Estimated by a model fitted to DFT

1. ferroelectric orthorhombic hafnium dioxide, Ni_Hf-C_O complex: ML-estimated HSE06 hybrid DFT (remark: shallow levels aren't counted) transition level above valence band (-1/-2) 3.79 eV
2. rutile germanium oxide (P42/mnm), Cu_Ge-Cu_Ge complex: ML-HSE06 hybrid DFT (remark: shallow levels aren't counted) transition level above valence band (-5/-6) 3.21 eV
3. α-quartz silicon dioxide (P3221), Na_Si-As_O complex: ML-predicted HSE06 hybrid DFT (remark: shallow levels aren't counted) transition level above valence band (0/-1) 3.63 eV
4. zinc-blende gallium(III) arsenide (F-43m), Sc_Ga-Mn_Ga complex: ML-HSE06 hybrid DFT (remark: shallow levels aren't counted) transition level above valence band (+1/0) 0.1 eV
5. wurtzite AlN (P63mc), K on Al's site next to interstitial N: surrogate HSE06 hybrid DFT (remark: shallow levels aren't counted) transition level above valence band (+3/+2) 0.27 eV
6. sapphire (aluminium oxide), Nb_Al-Be_Al complex: estimated HSE06 hybrid DFT (remark: shallow levels aren't counted) transition level above valence band (+1/0) 4.29 eV
7. hafnium zirconate (HfZrO4) (Pc), K_i-La_Zr complex, modeled as an ordered alloy: ML-HSE06 hybrid DFT (remark: shallow levels aren't counted) transition level above valence band (+2/+1) 0.47 eV
8. monoclinic zirconium oxide, Mn_i-C_Zr complex: estimated HSE06 hybrid DFT (remark: shallow levels aren't counted) transition level above valence band (+2/+1) 2.52 eV